ML-DFT-r2SCAN predicts that Al₂Zn₃Ga₆CuS₁₆ (I4̄) has an optical dielectric constant of 6.32. ML-DFT-r2SCAN predicts that Ba₂Sr₃SnS₃O₈ (R3̄) has an ion-clamped dielectric constant (r²SCAN) of 3.98. ML-r2SCAN+U and HSE06 predicts that CaFeBiO4 (Fd-3m) has an optical dielectric constant of 4.66. ML-DFT-r2SCAN predicts that Na₆GaBS₂O₁₂ (Cmce) has an optical dielectric constant of 2.43. ML-DFT-HSE06 gives Cs₃SbO₄ (Pmmn) an optical dielectric constant of 2.80. ML-DFT-r2SCAN gives Tl2PaTaO6 (R3m) an ion-clamped dielectric constant (r²SCAN) of 5.76. ML-DFT-r2SCAN predicts that Li2Si2NiBi2S9 (Pcca) has an ion-clamped dielectric constant (r²SCAN) of 6.82. ML-DFT-HSE06 predicts that LaScO3 (Pnma) has an optical dielectric constant of 4.29. ML-r2SCAN and r2SCAN+rVV10 predicts that BaAgScTe₃ (P2₁/m) has an optical dielectric constant of 8.6. ML-HSE06, on the structure from r2SCAN+U gives Li₄Mg₃Mn(AsO₄)₄ (Pm) an optical dielectric constant of 2.81. ML-r2SCANh predicts that M'-ErTaO₄ has an optical dielectric constant of 4.13. ML-DFT-HSE06 gives Cs₄Ag₂Te₃ (Pm) an optical dielectric constant of 4.49. ML-DFT-HSE06 predicts that EuAl₂Se₄ (Cccm) has an optical dielectric constant of 5.11. ML-DFT-HSE06 predicts that YN (P6₃mc) has an optical dielectric constant of 5.34. ML-DFT-HSE06 predicts that Ca3In2Si3O12 (C2/c) has an optical dielectric constant of 3.04. ML-DFT-HSE06 gives AgMg₂AlSe₄ (Cc) an optical dielectric constant of 4.91.